Estimates, from a fitted model

For each compound: ML-estimated bulk modulus [gigapascals]; ML-estimated atomic volume Ω [Å³/atom]; ML-estimated Debye temperature [K]; ML-estimated shear modulus [gigapascals]
NiCrGe5: 110 15.56 377 63
Cs9Si6N11: 44 20.4 232 19.7
TiW2O8: 79 16.56 336 33.2
LaMn4As12: 80 18.90 344 58
CsVSi2O6: 74 14.29 427 42.9
La2Be2O7Si: 150 11.79 536 71
RhLu2Cl8: 16 26.5 169 9.7
Zn0.8Al0.2: 78 15.37 328 36.2
Sc0.96Gd0.04Si2: 100 16.31 536 67
NbBeHf: 140 16.37 298 57
WMoCoO7: 66 13.77 322 31.8
FeGa2Cr2ZnTe8: 41 27.6 209 21.0
LuZnLaO4 [R-3m]: 130 14.14 383 60
Ta0.8Mo0.2C0.927: 340 10.98 590 206
NbAlSiPt: 190 15.34 306 71
Ti2CeO10: 61 14.00 366 31.7
Hf2Sm2O7: 180 13.51 459 94
WTi2Cl14: 10 27.1 163 6.7
TbIr0.08Rh2.92B: 180 14.52 317 73
As0.2Sb0.8: 42 28.5 206 22.9
Ta3AgF13: 28 15.02 197 14.2
TmP0.9V0.1O4: 150 11.90 487 65
RbEuNi4N4: 90 14.08 313 45.3
Fe0.3Pt0.7: 250 14.34 288 89
NbSe: 140 17.61 354 78
InAgBi2S5: 47 23.6 196 19.8
Ni2Mo3C0.65N0.35: 330 12.14 501 133
SnCd5P6O16: 70 13.84 342 29.5
Mo3Sb6.39S0.61: 120 21.6 292 63
Ca3As2: 45 28.2 296 24.8
ordered Sn0.5Ge0.5O2: 220 10.64 614 113
LuO3Co0.2Rh0.8: 200 11.11 377 72